Surrogate-model predictions for known or invented materials (not first-principles results):

GaAl in Cmcm; ML-DFT-r2SCAN; formation enthalpy: 0.10 eV atom⁻¹